Machine-learning estimates, not calculations

## IGZO (InGaZnO$_{4}$) (space group #10), Sn$_{\mathrm{Ga}}$–La$_{\mathrm{Ga}}$ complex, ordered alloy
estimated hybrid DFT (HSE06) results
remark: shallow levels aren't counted
double donor level (+/2+) above E$_{v}$: 0.07 eV

## tetragonal zirconia, diffusion of the Ni$_{\mathrm{Zr}}$-Va$_{\mathrm{Zr}}$ complex, doubly positive
ML-estimated DFT (r2SCAN) results
migration barrier: 3.36 eV

## 2H-tungsten diselenide, Zr$_{\mathrm{W}}$–F$_{\mathrm{Se}}$ complex
ML-hybrid DFT (HSE06) results
binding energy E$_{b}$ (F$_{\mathrm{Se}}^{+}$ + Zr$_{\mathrm{W}}^{2-}$ ⇌ (F$_{\mathrm{Se}}$-Zr$_{\mathrm{W}}$)$^{-}$, isolated defects minus complex): 1.78 eV

## w-aluminum nitride, W$_{\mathrm{Al}}$–Mg$_{\mathrm{Al}}$ complex
ML-estimated hybrid DFT (HSE06) results
remark: shallow levels aren't counted
acceptor level (-/0) above E$_{v}$: 4.41 eV

## HfZrO4 (space group Pc), Mg on Hf's site next to interstitial Be, an ordered alloy
ML-predicted hybrid DFT (HSE06) results
binding energy E$_{b}$ (Fermi level at the host's own trapped hole's level, isolated defects minus complex): 0.35 eV

## cuprite cuprous oxide, Zr$_{\mathrm{Cu}}$–Sn$_{\mathrm{Cu}}$ complex
estimated hybrid DFT (HSE06) results
binding energy E$_{b}$ (p-type limit, E$_{F}$ = E$_{v}$, isolated defects minus complex): -0.3 eV

## rhombohedral lanthanum aluminate (space group #167), H$_{\mathrm{i}}$–W$_{\mathrm{La}}$ complex
surrogate hybrid DFT (HSE06) results
remark: shallow levels aren't counted
triple donor level (2+/3+) above E$_{v}$: 2.83 eV

## monoclinic HfO2 (space group P21/c), Mn on Hf's site next to interstitial F
ML-hybrid DFT (HSE06) results
remark: shallow levels aren't counted
double acceptor level (2-/-) below E$_{c}$: 3.55 eV

## α-quartz GeO2 (space group P3121), interstitial C next to interstitial N
ML-predicted hybrid DFT (HSE06) results
remark: shallow levels aren't counted
acceptor level (-/0) above E$_{v}$: 4.59 eV

## α-Al2O3 (space group R-3c), Cl on O's site next to interstitial Li
estimated hybrid DFT (HSE06) results
remark: shallow levels aren't counted
transition level (0/2+) above E$_{v}$: 6.92 eV

## beta-silicon nitride (space group #176), Be$_{\mathrm{i}}$–Ti$_{\mathrm{Si}}$ complex
estimated hybrid DFT (HSE06) results
binding energy E$_{b}$ (neutral pair from neutral constituents, isolated defects minus complex): 1.74 eV

## zinc-blende gallium arsenide, Fe$_{\mathrm{i}}$–O$_{\mathrm{As}}$ complex
surrogate hybrid DFT (HSE06) results
remark: shallow levels aren't counted
donor level (0/+) above E$_{v}$: 0.66 eV